orthorhombic AgRb2Sb (Cmcm, orthorhombic), evaluated at temperature T = 300 K by ML-r2SCAN+rVV10 => isotopically pure lattice thermal conductivity 0.85 W/(m K)
CoIn2O4 (Fd-3m), at 300 K by ML-r2SCAN+U => isotopically pure lattice thermal conductivity 23.7 W/(m K)
cubic MnRhSiZr (F-43m, cubic), evaluated at temperature T = 300 K by ML-r2SCAN meta-GGA => isotopically pure lattice thermal conductivity 10.7 W/(m K)
CuNb2O6 (Pmmm), at 300 K by ML-r2SCAN meta-GGA => isotopically pure lattice thermal conductivity 7.6 W/(m K)
Ag6Sn2Te6RuSe21 (P1), at 300 K by ML-r2SCAN+rVV10 => isotopically pure lattice thermal conductivity 0.49 W/(m K)
NiGe4Se3S3 (Pnma) by ML-r2SCAN+rVV10 => mean lattice thermal conductivity with one isotope of each element at 300 K by the Boltzmann equation in r2SCAN 4.3 W/(m K)
triclinic Ag4O17W5 (P-1, triclinic) by ML-r2SCAN meta-GGA => mean lattice thermal conductivity with one isotope of each element at 300 K by the Boltzmann equation in r2SCAN 0.89 W/(m K)
LiAl3Sb2Te2 (P-4m2) by ML-r2SCAN+rVV10 => mean lattice thermal conductivity with one isotope of each element at 300 K by the Boltzmann equation in r2SCAN 15.1 W/(m K)
Cd4Ga2Ag2HgS13 (I-42m), at 300 K by ML-r2SCAN meta-GGA => isotopically pure lattice thermal conductivity 0.73 W/(m K)
tetragonal Ca2MgSn5SrTe9 (I4/mmm, tetragonal) by ML-r2SCAN+rVV10 => mean lattice thermal conductivity with one isotope of each element at 300 K by the Boltzmann equation in r2SCAN 1.11 W/(m K)
monoclinic H2HgO6Se2 (P2_1/c, monoclinic), evaluated at temperature T = 300 K by ML-r2SCAN+rVV10 => isotopically pure lattice thermal conductivity 1.15 W/(m K)
AgGaSi2As4 (Pc) by ML-r2SCAN meta-GGA => mean lattice thermal conductivity with one isotope of each element at 300 K by the Boltzmann equation in r2SCAN 5.1 W/(m K)
orthorhombic CaO4S (Cmcm, orthorhombic) by ML-r2SCAN+rVV10 => mean lattice thermal conductivity with one isotope of each element at 300 K by the Boltzmann equation in r2SCAN 5.9 W/(m K)
monoclinic FeI2 (C2/c, monoclinic) by ML-r2SCAN+rVV10 => mean lattice thermal conductivity with one isotope of each element at 300 K by the Boltzmann equation in r2SCAN 1.27 W/(m K)
monoclinic AuKLa4O8 (C2/c, monoclinic), evaluated at temperature T = 300 K by ML-r2SCAN meta-GGA => isotopically pure lattice thermal conductivity 3.3 W/(m K)
tetragonal Te4TlY (P4/nbm, tetragonal) by ML-r2SCAN meta-GGA => mean lattice thermal conductivity with one isotope of each element at 300 K by the Boltzmann equation in r2SCAN 0.63 W/(m K)
orthorhombic AlO5SiY (Pbam, orthorhombic) by ML-r2SCAN meta-GGA => mean lattice thermal conductivity with one isotope of each element at 300 K by the Boltzmann equation in r2SCAN 11.4 W/(m K)
rhombohedral AlSe6Y3 (R-3, rhombohedral), evaluated at temperature T = 300 K by ML-r2SCAN meta-GGA => isotopically pure lattice thermal conductivity 2.35 W/(m K)
trigonal AlAs2InS4Zn4 (P3m1, trigonal), evaluated at temperature T = 300 K by ML-r2SCAN+rVV10 => isotopically pure lattice thermal conductivity 12.2 W/(m K)
SrMgSi2O6 (C2/c), at 300 K by ML-r2SCAN meta-GGA => isotopically pure lattice thermal conductivity 6.7 W/(m K)
rhombohedral MgSrTe2 (R-3m, rhombohedral), evaluated at temperature T = 300 K by ML-r2SCAN+rVV10 => isotopically pure lattice thermal conductivity 2.52 W/(m K)
orthorhombic CuSe3TlZr (Cmcm, orthorhombic), evaluated at temperature T = 300 K by ML-r2SCAN+rVV10 => isotopically pure lattice thermal conductivity 1.20 W/(m K)
orthorhombic ordered CdSe0.75S0.25 (Imm2, orthorhombic) by ML-r2SCAN+rVV10 => mean lattice thermal conductivity with one isotope of each element at 300 K by the Boltzmann equation in r2SCAN 5.9 W/(m K)
RbTbCdTe3 (Cmcm), at 300 K by ML-r2SCAN+rVV10 => isotopically pure lattice thermal conductivity 0.98 W/(m K)